Estimates, from a fitted model

RT ML-estimated Debye temperature Θ_D of Zr5I4: 190 K
RT ML-estimated modulus of compression of La0.5Sm0.5: 30 GPa
RT ML-estimated room-temperature thermal conductivity of CaHfS3: 1.21 W m⁻¹ K⁻¹
RT ML-estimated band-gap energy of K3CdLa5O10: 4.5 electron volts